## nickel palladium platinum oxide Ni3PdPt2O9 (space group P3c1), (0001) slab
ML-RPBE results
adsorption energy of CH3 calculated with the RPBE functional: -0.02 eV

## hafnium zirconium nitride HfZr2N3 (space group Pmmm), (112) slab
ML-RPBE results
O adsorption energy (RPBE): -1.25 eV

## TbCuSi2Ir2Pd2 (space group P4/nmm)
ML-DFT-r2SCAN results
modulus of elasticity in shear: 72 GPa

## zirconium zinc telluride Zr6ZnTe2 (space group P-62m)
ML-PBEsol with spin–orbit coupling results
ρ(300 K): 80 micro-ohm cm